Compound & Space group & Method & Remark & Result \\
\hline
ZnB2O4 (zinc metaborate) & Pc, No. 7 & ML-r2SCAN+rVV10 & - & formation energy -2.38 eV/atom \\
amorphous Hf60Ga22In18 oxide & - & ML-r2SCAN+rVV10 & a learned potential made the glass & formation energy -3.05 eV/atom \\
BaNiO3 (barium nickelate) & P6_3/mmc, No. 194 & ML-r2SCAN & - & electron effective mass 2.04 m_e \\
Sr2CoCu & P-3 & ML-r2SCAN+rVV10 & - & shear modulus 12.5 GPa \\
amorphous Si0.9Zr0.1OxNy (N/(N+O) = 0.77) & - & ML-r2SCAN & a learned potential made the glass & static dielectric constant 9.1 \\
LaPd3 on Ge(111) & - & ML-r2SCAN & - & interface energy -0.08 J/m² \\
Ag with Mg in solid solution (800 K) & - & ML-r2SCAN & - & free energy of segregation to grain boundaries -0.13 eV \\
Nd2S4O15 (101) & P-1, No. 2 & ML-r2SCAN & 4f levels left out & ionization potential 8.02 eV \\